# Estimates from a network trained on simulations

formula & symmetry & case & functional & defect formation energy E_form of a closely spaced antisite pair [eV] \\
\hline
Al2Ga2SiGeTe2 & P-1 & Si_Te–Te_Si double antisite, charge: 0 & ML-r2SCAN+rVV10 & 0.6 \\
La3PdN & P2/m & Pd and La on each other's sites, charge: 0 & ML-DFT (r2SCAN) & 3.1 \\
Co3TaS4 & R3m & Co_Ta–Ta_Co double antisite, charge: 0 & ML-DFT (r2SCAN) & 2.2 \\
CsTl2Sc3F12 & R-3m & Tl and Cs on each other's sites, charge: 0 & ML-DFT (r2SCAN) & 0.7 \\
C6Te10N10F2 & P21/c & F_Te–Te_F double antisite, charge: 0 & ML-r2SCAN+rVV10 & 1.5 \\
Ba6HfO8 & Fm-3m & Ba_Hf–Hf_Ba double antisite, charge: 0 & ML-DFT (r2SCAN) & 2.6 \\
lanthanum metaborate & P63 & La_B–B_La double antisite, charge: 0 & ML-DFT (r2SCAN) & 6.1 \\
Ca3MgBeO6 & C2/c & Ca_Mg–Mg_Ca double antisite, charge: 0 & ML-r2SCAN+U & 1.3 \\
chalcopyrite silver aluminium telluride & - & Ag_Al–Al_Ag double antisite, charge: 0 & ML-r2SCAN+rVV10 & 1.4 \\
Ir11Ge10 & I4/mmm & Ge_Ir–Ir_Ge double antisite, charge: 0 & ML-DFT (r2SCAN) & 1.7 \\
Co3Pd12Sn & P4/mmm & Co_Sn–Sn_Co double antisite, charge: 0 & ML-DFT (r2SCAN) & 0.1 \\
BaIrSi & P213 & Ir_Si–Si_Ir double antisite, charge: 0 & ML-DFT (r2SCAN) & 2.5 \\